According to ML-HSE06 + spin-orbit coupling, Si0.3125Ge0.6875/Si0.625Ge0.375 on GaAs(110) (remark: this method failed a lab check) has a ΔE<sub>c</sub> (second layer relative to the first layer) of -0.18 eV.
At the ML-HSE06 + spin-orbit coupling level, the interface of GaAs<sub>0.6875</sub>Sb<sub>0.3125</sub> with In<sub>0.25</sub>Al<sub>0.75</sub>As, coherently strained to (001)-oriented Al<sub>0.6875</sub>Ga<sub>0.3125</sub>As (remark: this method failed a lab check) shows a ΔE<sub>c</sub> (second layer relative to the first layer) of 0.12 eV.
According to ML-HSE06 + spin-orbit coupling, the interface of In<sub>0.125</sub>Ga<sub>0.875</sub>As<sub>0.0625</sub>Sb<sub>0.9375</sub> with In<sub>0.125</sub>Al<sub>0.875</sub>As<sub>0.1875</sub>Sb<sub>0.8125</sub>, coherently strained to (001)-oriented GaAs (remark: this method failed a lab check) has a ΔE<sub>c</sub> (second layer relative to the first layer) of -0.12 eV.
According to ML-HSE06 + spin-orbit coupling, the interface of In<sub>0.0625</sub>Al<sub>0.1875</sub>Ga<sub>0.75</sub>N with GaN, coherently strained to (0001)-oriented GaN (remark: this method failed a lab check) has a ΔE<sub>c</sub> (second layer relative to the first layer) of -0.03 eV.
According to ML-HSE06 + spin-orbit coupling, the interface of Zn<sub>0.0625</sub>Cd<sub>0.9375</sub>Te with Cd<sub>0.6875</sub>Mg<sub>0.3125</sub>Te, coherently strained to (001)-oriented Zn<sub>0.375</sub>Cd<sub>0.625</sub>Te (remark: this method failed a lab check) has a ΔE<sub>c</sub> (second layer relative to the first layer) of 0.26 eV.
At the ML-HSE06 + spin-orbit coupling level, the interface of Al<sub>0.125</sub>Ga<sub>0.875</sub>N with In<sub>0.0625</sub>Al<sub>0.0625</sub>Ga<sub>0.875</sub>N, coherently strained to (0001)-oriented GaN (remark: this method failed a lab check) shows a ΔE<sub>c</sub> (second layer relative to the first layer) of -0.25 eV.
According to ML-HSE06 + spin-orbit coupling, the interface of Al<sub>0.25</sub>Ga<sub>0.75</sub>As<sub>0.875</sub>Sb<sub>0.125</sub> with Zn<sub>0.6875</sub>Cd<sub>0.3125</sub>S<sub>0.4375</sub>Se<sub>0.5625</sub>, coherently strained to (001)-oriented GaAs (remark: this method failed a lab check) has a ΔE<sub>c</sub> (second layer relative to the first layer) of -0.38 eV.
According to ML-HSE06 + spin-orbit coupling, the interface of In<sub>0.875</sub>Ga<sub>0.125</sub>As<sub>0.625</sub>P<sub>0.375</sub> with Zn<sub>0.1875</sub>Cd<sub>0.1875</sub>Mg<sub>0.625</sub>S<sub>0.3125</sub>Se<sub>0.6875</sub>, coherently strained to (001)-oriented InP (remark: this method failed a lab check) has a ΔE<sub>c</sub> (second layer relative to the first layer) of 0.74 eV.